compound & symmetry & case & method & E$_f$ (close antisite pair) [eV] \\
\hline
MgCdTe2 & I-42d & Mg and Cd on each other's sites, charge: 0 & ML-r2SCAN+rVV10 & 0.0 \\
Ru2Rh3 & C2/m & Rh and Ru on each other's sites, charge: 0 & ML-DFT (r2SCAN) & -0.1 \\
hexagonal InCuY & P$\bar{6}$2m & paired Cu-on-In and In-on-Cu antisites, charge: 0 & ML-DFT (r2SCAN) & 0.9 \\
CdSe & F-43m & Cd and Se on each other's sites, charge: 0 & ML-DFT (r2SCAN) & 5.2 \\
orthorhombic VSi & Pnma & paired Si-on-V and V-on-Si antisites, charge: 0 & ML-DFT (r2SCAN) & 3.6 \\
orthorhombic K$_4$ICl$_3$ & Cmmm & paired Cl-on-I and I-on-Cl antisites, charge: 0 & ML-r2SCAN+rVV10 & -0.2 \\
orthorhombic Fe$_{14}$ErYbO$_{24}$ & Pmma & paired Fe-on-Er and Er-on-Fe antisites, charge: 0 & ML-DFT (r2SCAN) & 1.8 \\
monoclinic Pa$_2$Mn$_2$O$_7$ & P2$_1$ & paired Mn-on-Pa and Pa-on-Mn antisites, charge: 0 & ML-DFT (r2SCAN) & 1.5 \\
orthorhombic Au$_3$Si$_2$ & Cmcm & paired Si-on-Au and Au-on-Si antisites, charge: 0 & ML-DFT (r2SCAN) & 1.2 \\
tetragonal RuNiSm$_2$O$_6$ & I4/m & paired Ni-on-Ru and Ru-on-Ni antisites, charge: 0 & ML-r2SCAN+U & 0.8 \\
cubic Ac$_4$Si$_3$O$_{12}$ & I$\bar{4}$3d & paired Ac-on-Si and Si-on-Ac antisites, charge: 0 & ML-DFT (r2SCAN) & 5.2 \\
hexagonal AlAs & P6$_3$mc & paired As-on-Al and Al-on-As antisites, charge: 0 & ML-DFT (r2SCAN) & 3.4 \\
cubic MoV & Fd$\bar{3}$m & paired Mo-on-V and V-on-Mo antisites, charge: 0 & ML-DFT (r2SCAN) & 0.3 \\
Cu2HfS3 & C2/m & Cu and Hf on each other's sites, charge: 0 & ML-DFT (r2SCAN) & 1.9 \\
Cs3Pb2CeSe6 & C2/m & Cs–Ce exchange defect, charge: 0 & ML-r2SCAN+rVV10 & 1.6 \\
monoclinic PbAgSbS$_3$ & P2$_1$/c & paired S-on-Sb and Sb-on-S antisites, charge: 0 & ML-r2SCAN+rVV10 & 2.6 \\
CuAu5 & C2/m & Au and Cu on each other's sites, charge: 0 & ML-DFT (r2SCAN) & 0.1 \\
tetragonal BiFe$_2$Sc$_5$ & P4/mmm & paired Bi-on-Fe and Fe-on-Bi antisites, charge: 0 & ML-DFT (r2SCAN) & 1.1 \\
orthorhombic CuSeS$_3$ & Pnma & paired S-on-Se and Se-on-S antisites, charge: 0 & ML-DFT (r2SCAN) & 0.3 \\
hexagonal MoW$_7$Se$_{16}$ & P$\bar{6}$m2 & paired Mo-on-W and W-on-Mo antisites, charge: 0 & ML-r2SCAN+rVV10 & 0.0 \\
Ru3P4 & P-1 & P and Ru on each other's sites, charge: 0 & ML-DFT (r2SCAN) & 4.3 \\
monoclinic VOF$_3$ & P2$_1$/c & paired F-on-O and O-on-F antisites, charge: 0 & ML-r2SCAN+rVV10 & 0.3 \\
trigonal Pt$_2$Rh$_6$Ta & P$\bar{3}$1m & paired Rh-on-Pt and Pt-on-Rh antisites, charge: 0 & ML-DFT (r2SCAN) & -0.1 \\
trigonal VTa$_2$Sr$_3$O$_9$ & P$\bar{3}$m1 & paired Ta-on-V and V-on-Ta antisites, charge: 0 & ML-r2SCAN+U & 0.9 \\